Calculated results with some random noise added

monoclinic HfO2 in P21/c, Nb on Hf's site next to interstitial F by approximate HSE (remark: Nb_Hf–F_i can rearrange into a lower defect; F_i can rearrange into a lower defect) → E_bind (Nb_Hf^{0} + F_i^{1-} → (Nb_Hf–F_i)^{1-}, energy cost of separating the pair) -0.3 eV
Si, substitutional germanium next to carbon at an interstitial site by approximate HSE → E_bind (Ge_Si^{0} + C_i^{0} → (Ge_Si–C_i)^{0}, energy cost of separating the pair) 0.41 eV